These calculated values have been blurred a little, so none is exact

1. monoclinic hafnia, substitutional Nb on the Hf site next to substitutional Si on the Hf site: approximate HSE pairing energy (neutral defects, energy cost of separating the pair) 0.05 eV